O-terminated diamond(001)–NiP interface
functional: ML-DFT (r2SCAN)
interface energy: -0.90 J/m²

bcc Ta, isolated Mo solute atom
functional: ML-DFT (r2SCAN)
heat of solution from its element: -0.34 eV

cubic YPt3(100) with a cubic HfC(100) overlayer
functional: ML-r2SCAN+rVV10
remark: this method failed a lab check
work of separation: 3.23 J/m²

Bi(0001)/monolayer HfS2 contact
functional: ML-r2SCAN+rVV10
unrelaxed work of separation: 0.29 J/m²

amorphous Ga16Zn16In11.2O56.8
functional: ML-r2SCAN+rVV10
remark: a learned potential made the glass
Young's modulus: 102 GPa

crystalline Hf3Au on amorphous ZrO2
functional: ML-DFT (r2SCAN)
remark: a learned potential made the glass; this method failed a lab check
effective work function: 3.64 eV

KNbO3/K0.5Ag0.5TaO3 on SrZr0.25Ti0.75O3(001)
functional: an ML model of a dielectric-dependent hybrid with spin–orbit coupling
remark: this method failed a lab check
hole barrier from the first layer into the second: -0.15 eV

Pd(111)/GaN(11−20) (wurtzite type) stack
functional: ML-r2SCAN+rVV10 with HSE06 band edges
electron barrier: 1.61 eV

La2CdO4 [Cmce], neutral O vacancy, oxygen-rich environment
functional: ML-DFT (r2SCAN)
defect formation energy: 4.22 eV

CsAsF4 [Pna2_1]
functional: ML-DFT (r2SCAN)
hole mass: 12.1 m_e

ordered Hg0.25Zn0.75S [P-43m], Zn-site Al
functional: ML-DD-RSH-CAM
remark: further charges may be stable
transition level above valence band (+1/0): 2.92 eV

amorphous germanium-tellurium-selenium (14 at.% Ge, 37 at.% Te and 49 at.% Se)
functional: ML-DFT (r2SCAN)
remark: a learned potential made the glass
static dielectric constant: 16.6